SrFe(SeO3)2 (P-1) was studied in ML-r²SCAN+U and HSE06, where its high-frequency dielectric constant equals 3.20. the GaAs<sub>0.125</sub>P<sub>0.875</sub>/In<sub>0.125</sub>Ga<sub>0.875</sub>As interface, (001) orientation, at the in-plane lattice constant of GaAs<sub>0.375</sub>P<sub>0.625</sub> was studied in ML-HSE06 + SOC (remark: this method failed a lab check), where its valence band offset ΔE<sub>v</sub> (positive if lower in In<sub>0.125</sub>Ga<sub>0.875</sub>As) equals -0.58 eV.